None of the values below was calculated or measured; each is a machine-learned estimate of what the named method would yield. Some random noise has been added.

At the ML-predicted r2SCAN+rVV10 level, the relaxed film-substrate work of separation for Na(110) on Ru-ended RuSi(111) (caesium chloride structure) with 1.1e15 N atoms per square centimetre where the two meet (remark: this method has passed no lab check, and failed one on pairs that react) is about 1.60 J/m².
ML-predicted r2SCAN predicts the work of separation (relaxed, with the impurity staying on whichever surface gives the lower energy) for Ag(111) in contact with B-type pentoxide-type Nb2O5(111) across an interface containing C at 2.0 atoms per nm² (remark: not checked against measurements) to be about 0.5 J/m².
For reference, the ML-predicted r2SCAN interfacial work of separation (both surfaces relaxed, impurity retained by the one that binds it more strongly) for Sb(0001) deposited over 8.8 C atoms per square nanometre on GaN(11-20) (wurtzite structure) (remark: not checked against measurements) is 0.1 J/m2.
In ML-predicted r2SCAN, the film-substrate work of separation (including relaxation, with the impurity remaining on the surface where it is more stable) associated with the Pt(001)/rutile-type RuO2(100) interface with 1/3 ML of Si (remark: not checked against measurements) is about 1.7 J/m².
Based on ML-predicted r2SCAN+rVV10, the relaxed film-substrate work of separation for Mo(110)/quartz-type SiO2(0001) with N at 0.55 monolayer coverage between film and substrate (remark: this method failed a lab check: a work of adhesion's change between two substrates) is estimated at 0.44 J/m2.
At the ML-predicted r2SCAN+rVV10 level, the work of separation (relaxed separated slabs minus the joined interface, per unit area, with the impurity on its preferred side) for the RuAl(110)/Mg-ended cubic perovskite-type KMgF3(001) stack with 7.4e14 S atoms per square centimetre between the layers (remark: this method failed a lab check: a work of adhesion's change between two substrates) is 0.2 J/m².
The ML-predicted r2SCAN number for the relaxed separation work of Pt(001) on zircon-type HfSiO4(100) with 9.4 atoms of C per square nanometre where the two meet (remark: not checked against measurements) is 0.6 J/m2.
Note that the ML-predicted r2SCAN+rVV10 relaxed interfacial work of separation for a film of Au(001) on zircon-type HfSiO4(100) with 2.6 atoms/nm² of O at the interface (remark: this method failed a lab check: a work of adhesion's change between two substrates) is 1.3 J/m².
Within the ML-predicted r2SCAN approximation, the separation energy per unit area (after relaxation, impurity kept on the side that minimizes the energy) for Pt(111) on delafossite-type PdCoO2(01-12) with 6.8e14 B atoms per square centimetre where the two meet (remark: not checked against measurements) takes the value 1.9 J/m².
Question: For Au(111) on AlF3(01-12) (rhombohedral trifluoride structure) with H at a dose of 2.1e14 cm^-2 where the two meet (remark: this method failed a lab check: a work of adhesion's change between two substrates), what is the work of separation in ML-predicted r2SCAN+rVV10? Answer: 0.35 J/m2.
Property: work of separation; system: the W(110)/rock salt-type HfN(110) boundary decorated with P at an areal density of 10.4 nm^-2 (remark: this method has passed no lab check, and failed one on pairs that react); ML-predicted r2SCAN+rVV10 value: 3.2 J/m2.
The relaxed work of separation (cost per unit area of detaching the film, with the impurity on the more favourable face) that ML-predicted r2SCAN+rVV10 assigns to the La(111)-on-W-ended tungsten carbide-type WC(0001) interface carrying 2.3 Cr atoms per square nanometre (remark: this method has passed no lab check, and failed one on pairs that react) is 2.8 J/m².
Evaluating the work of separation (relaxed, with the impurity staying on whichever surface gives the lower energy) for Cd(0001) on B-ended HfB2(0001) (aluminium diboride structure) with 1.2e15 O atoms per square centimetre where the two meet (remark: this method has passed no lab check, and failed one on pairs that react) with ML-predicted r2SCAN+rVV10 gives about 1.2 J/m2.
In this work, the work of separation for CuZn(110) in contact with ZrN(001) (rock salt structure) across an interface containing a sheet density of 9.5e14 Ti atoms per cm² (remark: not checked against measurements) at the ML-predicted r2SCAN level is 3.12 J/m2.
Note that the ML-predicted r2SCAN+rVV10 relaxed film-substrate work of separation for K(110) deposited over 8.2e14 S atoms per square centimetre on rock salt-type TaN(110) (remark: this method has passed no lab check, and failed one on pairs that react) is 1.81 J/m2.
